# Learned estimates of DFT results for real and hypothetical materials (not calculations)

Q: What does ML-DFT-r2SCAN give for a-Co50B38Ti12 (remark: a learned potential made the glass)?
A: The mean bond length is 2.348 Å.

Task: estimate the ML-DFT-r2SCAN result for AlYPdAu (Amm2).
Answer: colour CIELAB (L*) 77.7